ML-r2SCAN+rVV10 gives the PPbTe2(120) surface [P212121, orthorhombic] a surface energy of 0.3 J/m^2.